1. NbMoFeCoSi2 (Cmmm), (021) surface: ML-r²SCAN work function Φ 4.41 eV
2. rhombohedral NaYS2(10-14) with a tetragonal SrWO4(101) overlayer: ML-r²SCAN+rVV10 (remark: this method failed a lab check) work of interfacial separation 0.67 J/m2
3. tetragonal MgSiAs2 (I-42d): ML-r²SCAN electron band mass 0.34 m_0
4. tetragonal SnTi2 (I4/mcm): ML-r²SCAN bulk resistivity at room temperature 63 μΩ cm
5. Fm-3m Ba2MgWO6(110) on P4/nmm Ba2OTe(001): ML-r²SCAN+rVV10 with HSE06 band edges valence band offset E_v(film) − E_v(substrate) -2.34 eV
6. triclinic Lu2SiWO8 (P-1): ML-r²SCAN, quasi-harmonic to first order mean linear thermal expansion coefficient at 300 K from r2SCAN 6.7 10⁻⁶/K
7. NiP2TeO8 (P21/m), neutral O vacancy, O-rich: ML-r²SCAN+U formation energy 3.62 eV
8. MnSn2As3 (Cc), (110) surface: ML-r²SCAN adsorption energy E_ads of O at the r2SCAN level 0.46 eV
9. a-Si–Hf–O (26.7 at.% Si, 6.7 at.% Hf and 66.7 at.% O): ML-r²SCAN (remark: a learned potential made the glass) DC dielectric constant 5.32
10. a-LaAsTeS (atomic ratio La:As:Te:S = 18:19:54:9): ML-r²SCAN+rVV10 (remark: a learned potential made the glass) energy of formation -0.45 eV atom⁻¹
11. film of cubic NaBr(100) on rhombohedral RbYS2(0001), lattice match 2: ML-r²SCAN+rVV10 with HSE06 band edges valence band offset E_v(film) − E_v(substrate) -4.26 eV
12. amorphous Mo78B22 oxide: ML-r²SCAN+rVV10 (remark: a learned potential made the glass) mass density 4.20 g/cm^3
13. In0.25Ga0.75As0.75Sb0.25–In0.3125Al0.6875As0.75Sb0.25 heterointerface, strained to In0.05Ga0.95As (001): ML-HSE06+SOC (remark: this method failed a lab check) valence band offset E_v(first layer) − E_v(second layer) 0.28 eV
14. a-Si–Hf–Al–O–N (21.8 at.% Si, 10.5 at.% Hf, 4 at.% Al, 49.7 at.% O and 14 at.% N): ML-r²SCAN (remark: a learned potential made the glass) DC dielectric constant 8.8
15. R-3m RbLuO2(0001) on R-3m Ba3V2O8(0001): ML-r²SCAN+rVV10 with HSE06 band edges valence band offset E_v(film) − E_v(substrate) 2.11 eV
16. tetragonal KAsO3 (P4mm), temperature: 300: ML-r²SCAN lattice contribution to the thermal conductivity at 300 K (directional average, single isotope per element, r2SCAN + BTE) 4.1 W m-1 K-1
17. Ni2TaS6 (P-31m): ML-r²SCAN+rVV10 estimated band-gap energy 0.00 eV
18. CrB on BP(001): ML-r²SCAN interfacial energy 2.49 J/m2
19. a-Sn–Al–In–O (22.4 at.% Sn, 9.2 at.% Al, 3.9 at.% In and 64.5 at.% O): ML-r²SCAN+rVV10 (remark: a learned potential made the glass) energy of formation -2.08 eV atom⁻¹
20. cubic Zr3GeTe3 (I4_132): ML-r²SCAN+rVV10 ω_p 1.91 eV
21. film of tetragonal WO3(001) on tetragonal MgF2(100): ML-r²SCAN+rVV10 with HSE06 band edges valence band offset E_v(film) − E_v(substrate) 2.16 eV
22. Hf7ZrO16 (P-1), V on Hf's site: ML-r²SCAN with HSE06 band edges (remark: further charges may be stable) (−/0) acceptor level above the valence band 2.73 eV
23. ZrRuSi/AlP(001) Schottky junction: ML-r²SCAN interfacial energy 0.82 J/m2
24. CsKCaCl4 (I4mm): ML-r²SCAN+rVV10 hole effective mass 4.0 m_0
25. hexagonal Cu2Mg3Ca (P6/mmm), v_Cu⁰, under copper-rich conditions: ML-r²SCAN formation energy 0.56 eV
26. Mg2TiMn2Ge2O10 (P-4m2): ML-r²SCAN+U (remark: without LO-TO splitting) highest optical phonon frequency at Γ 796 cm-1
27. film of rock-salt LiF(100) on cubic Li2Se(110): ML-r²SCAN+rVV10 with HSE06 band edges valence band offset E_v(film) − E_v(substrate) -5.00 eV
28. LaAsS (Pnma), (101) surface, from the bulk band edges: ML-r²SCAN ionization energy 3.86 eV
29. ZnCdSe (Zn content 50%)–Al0.0625Ga0.9375As0.75Sb0.25 heterointerface, strained to AlAs0.875Sb0.125 (110): ML-HSE06+SOC (remark: this method failed a lab check) conduction band offset E_c(second layer) − E_c(first layer) 0.31 eV
30. trigonal Mg2BaAs2 (P-3m1), Al_Mg: ML-HSE (remark: further charges may be stable) (0/+) donor level above the valence band 1.67 eV
31. amorphous Ge15Mg14Te71: ML-r²SCAN+rVV10 (remark: a learned potential made the glass) mass density 5.26 g/cm^3
32. In0.4375Ga0.5625As0.9375Sb0.0625–Zn0.5Cd0.5Se0.5625Te0.4375 heterointerface, strained to GaSb (110): ML-HSE06+SOC (remark: this method failed a lab check) valence band offset E_v(first layer) − E_v(second layer) 0.63 eV